Learned estimates of DFT results for real and hypothetical materials:

Calculations on ordered Mg0.5Cd0.5SnAs2 [I-4] with ML-r²SCAN yield a mean κ_lat at room temperature with no phonon–isotope scattering (r2SCAN phonon BTE) of 8.7 W/(m K). With ML-r²SCAN, we obtain for the interchange of one Ge atom and one Bi atom in Bi2Ge2O7 [P21/c] (charge: 0) a formation energy of a close antisite pair of 2.62 eV. With ML-r2SCAN+rVV10, we obtain for amorphous Nb48Te19Se33 (remark: a learned potential made the glass) an E-modulus of 58 GPa. With ML-r2SCAN+rVV10, quasi-harmonic to first order, we obtain for B2O3 [P21/c] an α_V/3 at room temperature (r2SCAN) of 12.6 ×10⁻⁶ K⁻¹. With ML-r²SCAN, we obtain for crystalline Nb3Al on amorphous ZrO2 (remark: a learned potential made the glass; this method failed a lab check) an effective work function of 3.71 eV. Calculations on TaMg3(111) [Pm-3m] with ML-RPBE yield a RPBE adsorption energy of CO of -2.04 eV. With ML-r²SCAN, we obtain for LaY3Ga8As8 [Pc] (remark: without LO-TO splitting) a highest optical phonon frequency at Γ of 271 cm⁻¹. With ML-r2SCAN+rVV10, we obtain for NiPd3Sb12(21-31) [R-3] a surface energy σ of 0.82 J m-2. With ML-r²SCAN, we obtain for the Sr3Sn–amorphous Al2O3 interface (remark: a learned potential made the glass; this method failed a lab check) an effective work function of 3.20 eV. Calculations on the interface of PbTiO3 with K0.5Ag0.5Ta0.5Nb0.5O3, strained to PbSnO3 (001) with an ML model of a dielectric-dependent hybrid + SOC (remark: this method failed a lab check) yield a conduction band lineup (K0.5Ag0.5Ta0.5Nb0.5O3 measured from PbTiO3) of -0.05 eV. Calculations on NaBeSb [Pnma] with ML-r2SCAN+rVV10 yield an electron effective mass m* of 0.66 m0. With ML-r2SCAN+rVV10, we obtain for glassy Mg9N (density 2.123 g/cm³) (remark: a learned potential made the glass) an E-modulus of 51.4 GPa. With ML-r²SCAN, we obtain for Sc4SnBiN [Cmcm] a ΔH_f of -1.13 eV/atom. Calculations on glassy arsenic-selenium-sulfur (41 at.% As, 52 at.% Se and 7 at.% S) with ML-r²SCAN (remark: a learned potential made the glass) yield a static relative permittivity of 11.1. With ML-r²SCAN, we obtain for amorphous iron-cobalt-boron-phosphorus (76 at.% Fe, 17 at.% Co, 6 at.% B and 1 at.% P) (remark: a learned potential made the glass) a mass density ρ_m of 7.71 g/cc. Calculations on KBaScCl6 [P-31c] with ML-r2SCAN+rVV10 yield an effective mass of holes of 9.7 m0. Calculations on glassy Al16.1Si11.4Zr11.8O40.6N20 with ML-r2SCAN+rVV10 (remark: a learned potential made the glass) yield a mass density ρ_m of 3.85 g/cc. With ML-r²SCAN, we obtain for RbCrO2 [R-3m] an effective mass of holes of 5.2 m0. With ML-HSE, we obtain for AgUAsO6 [P312] a high-frequency dielectric constant ε_∞ of 4.10. Calculations on the (11-21) surface of NiPtSn [P-62m] with ML-r²SCAN yield an adsorption energy of NH3 calculated with the r²SCAN functional of -0.88 eV. With ML-GGA-PBEsol, we obtain for TaCo2Mo3 [I4/mmm] an electrical resistivity at 300 K of 31.7 μΩ·cm. With ML-r2SCAN+rVV10 with HSE06 band edges, we obtain for the BeSe(110)/MnPS3(001) heterointerface a valence band lineup (BeSe measured from MnPS3) of 0.47 eV. Calculations on Ta15In20Ir6Rh9 [I-43d] with ML-r²SCAN (remark: without LO-TO splitting) yield a highest optical phonon frequency at Γ of 254 cm⁻¹. Calculations on Ca9Pd [R-3] with ML-r²SCAN yield a free-carrier plasma frequency of 2.86 eV.